Estimates from a network trained on simulations for real and hypothetical materials (not calculations)

Crystal & Space group & Theory & Remark & top zone-centre optical mode [cm^-1] \\
\hline
Tl7In7Bi2Te7O45 & P-1 & ML-DFT-r2SCAN & without LO-TO splitting & 748 \\
Ga2Ni5Te3PdSe & P-3m1 & ML-r2SCAN+rVV10 & without LO-TO splitting & 286 \\
Ti2Co3O8 & P-1 & ML-r2SCAN+U & without LO-TO splitting & 741 \\
TlCu2VO5 & P4mm & ML-r2SCAN+U & without LO-TO splitting & 884 \\
BiRh2Se2 & P21/m & ML-DFT-r2SCAN & without LO-TO splitting & 233 \\
NiAl2Se4 & P-3m1 & ML-r2SCAN+rVV10 & without LO-TO splitting & 473 \\
SrSnTe2 & P21/c & ML-r2SCAN+rVV10 & without LO-TO splitting & 149 \\
SrCrP2O7 & P2_1/c & ML-PBEsol+U & without LO-TO splitting & 1196 \\
BaBi2O4 & C2/m & ML-r2SCAN+rVV10 & without LO-TO splitting & 625 \\
Nb2N & Pnma & ML-DFT-r2SCAN & without LO-TO splitting & 602 \\
MnAlVZnF8 & P6_3mc & ML-r2SCAN+U & without LO-TO splitting & 634 \\
BaAgSF & P4/nmm & ML-DFT-r2SCAN & without LO-TO splitting & 292 \\